YCoGeN [P4/nmm, tetragonal], neutral N monovacancy, N-rich by ML-r2SCAN -> defect formation energy 2.6 eV
amorphous Ge-Lu-Zr-O-N (cation ratio Ge:Lu:Zr = 89:8:3, N/(N+O) = 0.5) by ML-r2SCAN+rVV10 (remark: a learned potential made the glass) -> formation energy -1.1 eV/atom
PdAg2 [P-3m1, trigonal], (10-13) surface by ML-PBEsol -> surface energy 1.3 J/m2
titanium dioxide [P2_1/c, monoclinic], Y substituting for Ti by ML-HSE06 (remark: further charges may be stable) -> transition level above valence band (+1/0) 0.2 eV
monolayer PtSe2 on Sn(101) by ML-r2SCAN+rVV10 with HSE06 band edges (remark: this method failed a lab check) -> electron barrier 0.7 eV
amorphous Nb0.66In0.16Sn0.13Ta0.05Ox by ML-r2SCAN+rVV10 (remark: a learned potential made the glass) -> Young's modulus 80 GPa
cesium tetrathiomolybdate [Pnma, orthorhombic], neutral S monovacancy, S-rich by ML-r2SCAN -> defect formation energy 2.8 eV
amorphous Ge10Sb67Se23 by ML-r2SCAN+rVV10 (remark: a learned potential made the glass) -> density 5.8 g/cm³
nickel metaphosphate [P-1, triclinic], at 300 K by ML-r2SCAN+U -> isotopically pure lattice thermal conductivity 6 W/(m K)
CrNiAl2 [P4/mmm] by ML-r2SCAN -> energy of formation -0.4 eV/atom
Cu [Fm-3m], dilute Ge solute by ML-r2SCAN -> heat of solution from its element 0.1 eV
Mn3Tl2Co7B7F43 [P-1, triclinic] by ML-HSE06 -> predicted band gap 4.7 eV
La2TiO5 [Pnma], Cl on O's site by ML-HSE06 (remark: further charges may be stable) -> transition level above valence band (0/-1) 4.6 eV
Ag2GeS2Se [Cmc2_1, orthorhombic] by ML-r2SCAN and r2SCAN+rVV10 -> electronic permittivity 7.8
Fe2InCuRh [P4/mmm, tetragonal] by ML-r2SCAN -> predicted band gap 0.0 eV
TaNb2Mo2 [Cmcm, orthorhombic], (130) surface by ML-PBEsol -> work function 4.0 eV